Values estimated by a neural network for real and hypothetical materials (not calculations).

orthorhombic CaHfSiAgAu₂ (Amm2) by ML-r²SCAN -> bulk modulus 106 GPa
orthorhombic erbium copper boride ErCuB₄ (Pbam) by ML-r²SCAN -> shear modulus 153 GPa
trigonal AgScSe₂(10-10)/rhombohedral SmSI(0001) by ML-r²SCAN+rVV10 with HSE06 band edges (remark: 4f levels left out) -> valence offset (film less substrate) 0.89 eV
VCu5PtO8 (P2) by ML-r²SCAN+U, with HSE06's ε∞ -> static dielectric constant 13.0
hexagonal HfB₂(11-20)/tetragonal Bi₂O₂Se(103) interface by ML-r²SCAN+rVV10 with HSE06 band edges (remark: this method failed a lab check) -> electron barrier -0.40 eV
tetragonal Sr₄Mg₃ZnGa₃Ag (P4/mmm) by ML-r²SCAN -> formation energy -0.29 eV/atom
yttrium magnesium oxide glass (Mg/(Y+Mg) = 0.43) by ML-r²SCAN (remark: a learned potential made the glass) -> formation energy -3.23 eV/atom
AlAsSb (81.25% Sb)/InAlAs (6.25% In) on GaP₀.₀₆₂₅Sb₀.₉₃₇₅(001) by ML-HSE06 + SOC (remark: this method failed a lab check) -> electron barrier from the first layer into the second -0.48 eV
CsAsO2 (Cc) by ML-HSE06 -> estimated band gap 4.64 eV
Nb3Au on GaN(000-1) by ML-r²SCAN -> interface energy 0.76 J/m²
Yb4LaS5 (I4/mmm) by ML-r²SCAN -> plasma frequency 1.50 eV
Ge–Te–Se glass (5 at.% Ge, 37 at.% Te and 58 at.% Se) by ML-r²SCAN+rVV10 (remark: a learned potential made the glass) -> density 4.91 g/cm³
Rh, Cr in dilute solid solution by ML-r²SCAN -> heat of solution from its element -0.57 eV
Ti₂N/AlSb(110) Schottky contact by ML-r²SCAN with HSE06 band edges (remark: this method failed a lab check) -> electron barrier 0.94 eV
trigonal NaCdAu₃(CN)₆ (P312) by ML-r²SCAN -> electron effective mass 0.48 m_e
PbSi3 on amorphous SiO2 by ML-r²SCAN (remark: a learned potential made the glass) -> unrelaxed work of separation 0.32 J/m²